Machine-learning estimates for possibly hypothetical materials.

According to ML-r²SCAN+rVV10 shifted to the HSE06 gap, WTeSe (P6̄m2) has an estimated onset above band gap of 0.633 eV.

At the ML-r²SCAN+rVV10 shifted to the HSE06 gap level, Mn11As4Te5 (C2221) shows an estimated onset above band gap of 0.252 eV.